Surrogate-model predictions

{"formula": "monoclinic ScNbO4(010) grown on tetragonal AgYTe2(001)", "xc": "estimated r²SCAN+rVV10", "work of separation [J/m²]": 0.77}